Q: What does ML-HSE06 give for Zr on Hg's site in HgIn2Te4 (space group P212121) (remark: further charges may be stable)?
A: The transition level above valence band (+1/0) is 1.03 eV.

Task: estimate the ML-r2SCAN+rVV10 with HSE06 band edges result for Ni(111)/1L α-In2Se3 (octahedral In down) (remark: this method failed a lab check).
Answer: electron barrier -0.32 eV

Task: estimate the ML-r2SCAN+rVV10 result for the W-terminated W2B(001) (CuAl2 structure)/Pb(001) interface (remark: this method failed a lab check).
Answer: work of separation 2.43 J/m²

Task: estimate the ML-r2SCAN+rVV10 result for As and Ti on each other's sites in Ti2NiAs (space group P21/m) (charge: 0).
Answer: energy to exchange two nearby atoms 4.23 eV

Q: What does ML-r2SCAN+rVV10 give for monoclinic Ga2Te3 (space group P2_1/c) (remark: without LO-TO splitting)?
A: The highest zone-center phonon is 252 cm⁻¹.

Task: estimate the ML-r2SCAN with HSE06 band edges result for As_{i} in hexagonal As4CsSr4Y (space group P6_3/mmc) (remark: further charges may be stable).
Answer: transition level above valence band (0/-1) 0.53 eV

Task: estimate the ML-r²SCAN result for the (100) surface of MgHgCd2Te4 (space group I-4).
Answer: ionization energy 5.59 eV

Task: estimate the ML-r2SCAN+rVV10 result for cubic Ga2O2PSe4 (space group F-43m).
Answer: estimated band gap 0.00 eV

Task: estimate the ML-r2SCAN+rVV10 with HSE06 band edges result for Ba3As14(011) (P2_1/c) on top of TiO2(110) (P4_2/mnm).
Answer: valence offset (film less substrate) 2.36 eV

Task: estimate the ML-r2SCAN+rVV10 result for non-crystalline CaInOx (Ca:In = 54:46) (remark: a learned potential made the glass).
Answer: Young's modulus 84 GPa

Task: estimate the ML-r2SCAN+rVV10 result for the (0001) surface plane of rhombohedral F2Hg3O12Pa4 (space group R-3).
Answer: ionization energy 7.17 eV

Task: estimate the ML-r2SCAN+rVV10 result for Nb(S2)(P2S6) (space group Cmce).
Answer: bulk modulus 16.0 GPa

Q: What does ML-r²SCAN give for cubic B3Ca3RhSi11Zn3 (space group F-43m)?
A: The formation energy is -0.24 eV per atom.

Q: What does ML-r²SCAN give for Li5MgSbO6 (space group P3)?
A: The hole mass is 5.3 m_e.

Q: What does an ML model of a dielectric-dependent hybrid + SOC give for SrGeO3/SrHf0.5Ti0.5O3 (substrate: SrSnO3(001)) (remark: this method failed a lab check)?
A: The electron barrier from the first layer into the second is 2.28 eV.

Q: What does ML-r2SCAN+U give for monoclinic Ag2F4Pd (space group C2/m)?
A: The hole mass is 2.74 m_e.

Q: What does ML-r²SCAN give for MgZn2CdP4 (space group Imm2)?
A: The mean lattice thermal conductivity with one isotope of each element at 300 K by the Boltzmann equation in r2SCAN is 2.97 W/(m K).

Task: estimate the ML-r2SCAN+rVV10 result for a film of Co(10-11) (P6_3/mmc) on Ca4As2O(103) (I4/mmm) (remark: this method failed a lab check).
Answer: work of separation 1.56 J/m²

Task: estimate the ML-r²SCAN result for crystalline ReZr on top of amorphous Al2O3, interfacial oxygen 7 nm⁻² (remark: a learned potential made the glass; this method failed a lab check).
Answer: effective work function 3.67 eV

Task: estimate the ML-r²SCAN result for hexagonal Ba8Bi3Ir2Lu2O23 (space group P-6) (remark: without LO-TO splitting).
Answer: highest zone-center phonon 723 cm⁻¹

Task: estimate the ML-r²SCAN result for triclinic Al31O48Ti (space group P1).
Answer: shear modulus 141 GPa

Q: What does ML-r²SCAN give for the (013) surface plane of orthorhombic AuHfNiRh (space group Pmmm)?
A: The work function is 4.65 eV.

Q: What does ML-r²SCAN give for hexagonal AgO4RbSe (space group P6_3)?
A: The electron effective mass is 0.52 electron masses.

Task: estimate the ML-r²SCAN result for Mo3Al on top of amorphous HfO2 (remark: a learned potential made the glass; this method failed a lab check).
Answer: effective work function 3.76 eV